Crystal; Space group; Theory; High-frequency relative permittivity
Na₂Ru·5H₂O; Cmcm, #63; ML-HSE06 hybrid DFT; 2.52